This document contains no calculations or measurements, only machine-learned estimates of what each named method would give. Some random noise has been added.

At the surrogate r²SCAN level, the best-site segregation energy (interface minus semiconductor interior) for substitutional Be at the interface between Nb4N5 and Si (001) (remark: an idealized interface) is about -1.7 eV.
In this work, the bulk-to-interface segregation energy for Zn at an interstitial site at the plane of contact between VNi2 and Ge (001) (remark: an idealized interface) at the surrogate r²SCAN level is -1.8 eV.
Turning to one Ru atom in an interstitial position in the interfacial region of Ta3Sn/Si (110) (remark: an idealized interface), the surrogate r²SCAN best-site segregation energy amounts to -3.5 eV.
Going by surrogate HSE, the association energy for neutral defects (energy released on pairing) for a vacancy of Al next to a vacancy of As in zinc-blende AlAs (F-43m) should be 3.2 eV.
Checked the surrogate HSE defect binding energy (pair and separate parts all uncharged, positive means bound) for 1L WSe2 with S substituting for Se sitting right next to an added S atom on top of the layer and got 0.48 eV.
For P on As's site next to interstitial Nb in CuAu-I ordered InGaAs2 (P-4m2, an ordered alloy), the E_b (energy released on pairing) for neutral defects expected from surrogate HSE is 0.5 eV.
In the case of NiAl (110) deposited over 4.8e14 atoms/cm² of Cl on Ti2N (110) (anti-rutile type) (remark: this method has passed no lab check, and failed one on pairs that react), the interfacial work of separation from surrogate r²SCAN+rVV10 is 0.2 J m-2.
The predicted dopant segregation energy (positive if the dopant prefers the semiconductor interior to every interface site) for an extra Pt atom between lattice sites at an interface site in the Gd/SiGe (001) stack (remark: an idealized interface), using surrogate r²SCAN, is -4.6 eV.
Property: impurity-modified work of separation; system: the Au (111)/NaF (001) (rock salt type) junction incorporating O at an areal density of 2.9 nm^-2 (remark: not checked against measurements); surrogate r²SCAN value: about 0.10 J m-2.
The binding energy (neutral pair from neutral constituents, energy released on pairing) obtained with surrogate HSE for a nearest-neighbor Auᵢ–Cuᵢ pair in theta-aluminum oxide is about 2.46 eV.
For a P–C defect pair (P_Ga–C_Ga) in CuAu-I ordered As2GaIn (P-4m2, atomically ordered alloy), we find the surrogate HSE complex binding energy (neutral pair from neutral constituents, positive = bound) to be about 0.89 eV.
Surrogate HSE predicts the association energy (neutral pair from neutral constituents, > 0 is attractive) for substitutional Re next to a Zr interstitial in Ge (germanium) to be 2.2 eV.
In surrogate r²SCAN, the solute segregation energy (energy with the dopant at its preferred interface site less that with it in the semiconductor) associated with an interface between CuAl and Si (001) containing an extra Zn atom between lattice sites (remark: an idealized interface) is -1.61 eV.
Surrogate r²SCAN puts the interface segregation energy (lowest-energy interface site minus semiconductor bulk site) for substitutional B on the Si site at the interface that Si (001) forms with a-CaO (remark: an idealized interface; a learned potential made the glass) at about -0.5 eV.
In surrogate HSE, the complex binding energy (neutral pair from neutral constituents, energy released on pairing) associated with the C_i-Au_i complex in 2H-MoS2 (P63/mmc, hexagonal) is -0.2 eV.
The surrogate r²SCAN data give the interface segregation energy (referenced to the dopant inside the semiconductor, negative if the best interface site attracts it) for Nb2Se3 on Si (110) with Zn on the Si sublattice at the interface (remark: an idealized interface) as -1.9 eV.
The cumulative binding energy that surrogate HSE assigns to a single AlPV defect in Si (remark: all defects neutral) is 3.02 eV.
